Estimates, from a fitted model

ML-estimated heat conductivity [W/(m K)]
Be0.85Cu0.15O (space group P63mc) is 22
HoAl3H6O9 is 2.8
BeAl1.98Cr0.02O4 is 29
TmPdSb is 3.0
Sm0.1Ce0.9OSbSe2 is 0.73
Rb6NdSb3 is 0.59
GaC3Br3F12 is 1.2
CaMgGeO4 is 3.7